- CuRuY₂C [P4/mmm], (210) slab: ML-r2SCAN E_surf 1.61 J m-2
- HfOs/AlP(110): ML-r²SCAN with HSE06 band edges (remark: this method failed a lab check) Schottky barrier height for electrons 0.53 eV
- Fm-3m Co₂FeGa(111)/I-42m Cu₂ZnGeS₄(103): ML-r²SCAN+rVV10 with HSE06 band edges (remark: this method failed a lab check) Schottky barrier height for electrons 0.82 eV
- Sn₂GaTlNa₂ [P6/mmm]: ML-r²SCAN+rVV10 G 14.5 GPa
- C7H2AgI3O2 [P21/c]: ML-HSE06 estimated band gap 3.11 eV
- InP/In0.375Ga0.625As0.6875Sb0.3125 on In0.375Ga0.625As(001): ML-HSE06 + SOC (remark: this method failed a lab check) valence band offset Ev(InP) − Ev(In₀.₃₇₅Ga₀.₆₂₅As₀.₆₈₇₅Sb₀.₃₁₂₅) -0.84 eV
- TiAl₂O₅ [Cmcm]: ML-r2SCAN εs 16.0
- Si₁₆Hg₂Bi₆O₄₃ [Cc], Bi vacancy (V_Bi): ML-r²SCAN with HSE06 band edges (remark: further charges may be stable) acceptor ionization energy (0/-1) 1.39 eV